Please note that all values here are machine-learned estimates of the indicated method's results, not actual calculations or measurements. Some random noise has been added.

The table lists the ML-predicted r²SCAN work of separation (relaxed, with the impurity staying on whichever surface gives the lower energy) for the Au (111)/rutile-structured RuO2 (100) boundary decorated with chlorine impurities at 1.0e15 cm⁻² (remark: not checked against measurements) as 0.5 J m-2.
ML-predicted HSE binding energy (positive if they attract) (between neutral defects) for Ga-site Zn paired with a vanadium interstitial in zinc blende gallium antimonide (F-43m, no. 216): about 1.6 eV.
Within ML-predicted HSE, the trap binding energy (last interstitial only, all species neutral, positive if trapped) for a vacancy whose nearest neighbours include two N in Si after capturing the Ta_i defect comes to 2.5 eV.
The entry for a vacancy of Al next to Pt on Al's site in α-Al2O3 (R-3c) records the ML-predicted HSE pairing energy (energy released on pairing) for neutral pair from neutral constituents as 2.71 eV.
What does ML-predicted r2SCAN+rVV10 give for the relaxed work of separation of an interface holding 1.12 ML of sulfur between Sb (0001) and C-terminated ζ-Fe2N-structured W2C (110) (remark: this method has passed no lab check, and failed one on pairs that react)? 0.6 J m-2.
ML-predicted r²SCAN predicts the best-site segregation energy for indium on the Si sublattice at the EuSi2/Si (100) interface (remark: an idealized interface) to be about -1.6 eV.
Entry for the complex formed by platinum at an interstitial site and palladium at an interstitial site (Pt(i)–Pd(i)) in α-Ge: ML-predicted HSE pairing energy for neutral defects (energy cost of separating the pair) = 1.32 eV.
This section concerns the Fe (bcc)/Ge (110) interface with a single hydrogen interstitial (remark: an idealized interface), whose segregation energy (dopant energy at the best interface site minus that inside the semiconductor) in ML-predicted r²SCAN is about -1.22 eV.
When a layer of Cd (0001) on a substrate of B-terminated aluminium diboride-structured NbB2 (0001) with aluminum at 5.2 atoms per nm² sandwiched between them (remark: this method has passed no lab check, and failed one on pairs that react) is treated with ML-predicted r2SCAN+rVV10, the work of separation (relaxed, with the impurity staying on whichever surface gives the lower energy) is about 1.84 J m-2.
For a system consisting of Pt (001) deposited over fluorine at a dose of 7.9e14 cm^-2 on sinoite-structured Si2N2O (110) (remark: not checked against measurements), the ML-predicted r²SCAN separation energy per unit area (after relaxation, impurity kept on the side that minimizes the energy) is 0.5 J m-2.
The table lists the ML-predicted r²SCAN solute segregation energy (energy with the dopant at its preferred interface site less that with it in the semiconductor) for tin at a site normally held by Si at the junction of Ru and Si (111) (remark: an idealized interface) as -0.2 eV.
Q: What is the ML-predicted HSE binding energy Eb (neutral defects, positive if bound) for H on O's site next to interstitial C in bixbyite In2O3 (Ia-3)? A: 0.7 eV.
Going by ML-predicted r²SCAN, the interfacial work of separation for the interface between Al (111) and TiSi-terminated Mn5Si3-structured Ti5Si3 (0001) containing 4.2 nitrogen atoms per square nanometre (remark: not checked against measurements) should be about 2.3 J m-2.
Here the binding energy (positive if they attract) (between neutral defects) for Bi on Ge's site next to interstitial Ti in alpha-quartz GeO2 (P3121) is given by ML-predicted HSE as 3.24 eV.
The short answer is that the ML-predicted HSE pair binding energy (neutral defects, energy cost of separating the pair) for a complex of a Mo-on-In substitution and a P-on-Ga substitution in CuAu-I ordered InGaAs2 (chemically ordered alloy) is about 0.87 eV.
